Ti$_{5}$Si$_{4}$(001) on a TiO$_{2}$(100) (P4$_{2}$/mnm) substrate
functional: ML-r2SCAN+rVV10 with HSE06 band edges
remark: this method failed a lab check
barrier height Φ$_{Bn}$: 0.47 eV

Fm-3m TbTe(100) on Pm-3m BaZrO3(100), fit 2
functional: ML-r2SCAN+rVV10 with HSE06 band edges
remark: this method failed a lab check; 4f levels left out
barrier height Φ$_{Bn}$: 0.23 eV